Machine-learning estimates, not calculations

[ML-predicted HSE06] GaN, Cd_{Ga}–As_{Ga} pair: binding energy E_b for neutral defects (isolated defects minus complex) = 2.64 eV
[estimated HSE06] o-HfO₂ [#29], Beᵢ–F_{O} pair: binding energy E_b for (F_{O}–Beᵢ)³⁺ from F_{O}¹⁺ + Beᵢ²⁺ (isolated defects minus complex) = -0.36 eV
[ML-HSE06] 4H-SiC, Siᵢ–Se_{C} pair: binding energy E_b for neutral defects (isolated defects minus complex) = 2.01 eV
[ML-predicted HSE06] theta-Al₂O₃ [#12], Ga_{O}–Cl_{O} pair: binding energy E_b for (Cl_{O}–Ga_{O})¹⁺ from Cl_{O}¹⁺ + Ga_{O}⁰ (isolated defects minus complex) = 0.56 eV
[ML-estimated HSE06] AlN, Naᵢ–C_{N} pair: binding energy E_b for (C_{N}–Naᵢ)⁴⁺ from C_{N}³⁺ + Naᵢ¹⁺ (isolated defects minus complex) = -0.59 eV